| Formula | Space group | Case | Theory | Remark | Result |
|---|---|---|---|---|---|
| In67Te17Se16 glass | - | - | ML-r2SCAN+rVV10 | a learned potential made the glass | modulus of elasticity 35.2 GPa |
| Ca2AgGaTe4 | I-42m | - | ML-r2SCAN+rVV10 | - | CBM effective mass 0.47 m_0 |
| La3In contact on ZnO(000-1) | - | - | ML-r²SCAN | - | interfacial energy -6.32 J m-2 |
| PbSnO3/LaScO3 on CaSnO3(001) | - | - | an ML model of a dielectric-dependent hybrid + SOC | this method failed a lab check | conduction-band edge of the second layer above that of the first layer 2.56 eV |
| orthorhombic yttrium technetium oxide Y3TcO7(100) slab | Amm2, #38 | - | ML-r²SCAN | - | surface formation energy 1.17 J m-2 |
| Nb4Co5Sb5 | I-4 | - | ML-r2SCANh | - | low-frequency dielectric constant 28.0 |
| tetragonal La4ZrSn3 intermetallic | I4/mcm, #140 | - | ML-r²SCAN | - | predicted electronic band gap 0.00 eV |
| trigonal CsLuO8Se2(20-21) slab | P-3, #147 | from the bulk band edges | ML-r2SCAN+U | - | ionization potential 8.27 eV |
| orthorhombic Ag2S2SeTe | Cmc2_1, #36 | - | ML-r2SCAN+rVV10 | - | effective hole mass 1.63 m_0 |
| amorphous Al42Sr34Ta15Si9 oxide | - | - | ML-HSE06 | a learned potential made the glass | predicted bandgap with tail states 5.22 eV |
| monoclinic tungsten carbide W5C4(31-2) slab | C2/m, #12 | - | ML-r²SCAN | - | ΔE_H* (r2SCAN) -0.53 eV |
| Re(0001) on a La2O3(0001) substrate | - | - | ML-r2SCAN+rVV10 | this method failed a lab check | ideal work of separation (W_sep) 1.34 J m-2 |